ML estimates for possibly hypothetical materials (not first-principles results):

Formula & Space group & Theory & Bulk elastic modulus [GPa] \\
\hline
Ba3Ga4Al4 & #217 & ML-r2SCAN & 47.1 \\
BiTbTe3 & #160 & ML-r2SCAN+rVV10 & 30.6 \\
Ca2In3Si4C2 & #191 & ML-r2SCAN & 76 \\
Hf2Mn3Ru & R-3m & ML-r2SCAN & 123 \\
Mg4CuAu3 & #74 & ML-LDA & 99 \\
Ba3Ga5Ge4Au6 & #216 & ML-r2SCAN & 69 \\
La3Co4In2 & #12 & ML-r2SCAN & 64 \\
NbZr2Rh2PdAl3 & #38 & ML-r2SCAN & 165 \\